Calculated results with some random noise added

| Compound | Space group | System | Theory | Remark | Charge-conserving binding energy for La_Hf(+2) + Sn_Hf(0) → La_Hf–Sn_Hf(+2) [eV] |
|---|---|---|---|---|---|
| monoclinic HfO2 | P21/c | complex of Sn on the Hf sublattice and a single La atom replacing Hf at nearest-neighbour separation | approximate HSE06 | the host may rearrange around La_Hf(+2) | 0.66 |